| Formula | Symmetry | Functional | Predicted band-gap energy [eV] |
|---|---|---|---|
| FrNa4Hg3Fe12 | Im-3 | ML-r2SCAN | 0.00 |